Q: What does ML-r2SCAN+rVV10 give for ScSbTe3 (space group Fddd)?
A: The estimated band gap is 0.54 eV.